Ba2YAg6Au [Immm] by ML-DFT (r2SCAN) => ρ 7.64 g/cc